# Estimates from a network trained on simulations for possibly hypothetical materials (not calculations)

When Mg2Mn3O8 in R3m is calculated with ML-DFT-HSE06, the estimated band-gap energy is 3.20 eV.

When BaSr2Hg12Te10S5 in Cc is calculated with ML-DFT-HSE06, the estimated band-gap energy is 0.74 eV.

When Pd2P in Cmcm is calculated with ML-DFT-HSE06, the estimated band-gap energy is 0.00 eV.

We ran ML-DFT-HSE06 on Sr2CaB6H24 in Fmm2 and found that its estimated band-gap energy is 6.66 eV.

We ran ML-DFT-HSE06 on K2IBr3 in Ibam and found that its estimated band-gap energy is 2.86 eV.

We ran ML-DD-r2SCANH with spin-orbit coupling on AgIn3Se5 in P1 and found that its estimated band-gap energy is 1.58 eV.

We ran ML-DFT-HSE06 on Bi3PS6 in P21/m and found that its estimated band-gap energy is 1.28 eV.

We ran ML-DFT-HSE06 on Pb13O24(TeO4)2 in Cmmm and found that its estimated band-gap energy is 0.54 eV.